Estimated by a model fitted to DFT

ML-estimated HSE06 hybrid DFT run on 3C-SiC (space group F-43m), interstitial H next to interstitial Li finished: binding energy (positive if they attract) (H_i(-1) + Li_i(+1) → H_i–Li_i(0)) = 0.98 eV
estimated HSE06 hybrid DFT run on m-hafnia, N_i-Te_O associate finished: binding energy (positive if they attract) (Te_O(0) + N_i(+1) → Te_O–N_i(+1)) = 1.13 eV